TiTa deposited on a-SiO2
functional: ML-r²SCAN
remark: a learned potential made the glass; this method failed a lab check
effective work function: 3.9 eV

GaSe (P63/mmc), P on Se's site, in the growth that favours it most
functional: ML-r2SCAN+rVV10 with HSE06 band edges
remark: further charges may be stable
formation energy (EF = Eg/2): 0.6 eV

Ti2TaCN2 (P-6m2)
functional: ML-r²SCAN
shear modulus: 200 GPa

Ru(0001)/fluorite-structured NiSi2(111) interface
functional: ML-r2SCAN+rVV10
remark: this method failed a lab check
interfacial cleavage energy: 4.1 J/m²

Pd3Sn on InGaP2(001)
functional: ML-r2SCAN with HSE06 band edges
remark: this method failed a lab check
electron injection barrier: 0.9 eV

La3U3Si6Pd20Ru7 (R-3, no. 148)
functional: ML-r²SCAN
formation energy per atom: -0.6 eV per atom

ordered Na0.75Li0.25GeAs (P63mc, no. 186), Eu dopant on a Ge site (Eu_Ge)
functional: ML-HSE
remark: further charges may be stable
acceptor ionization energy (0/-): 0.4 eV

amorphous La66Si30Al4 oxide
functional: ML-HSE
remark: a learned potential made the glass
estimated band gap including tail states: 5.4 eV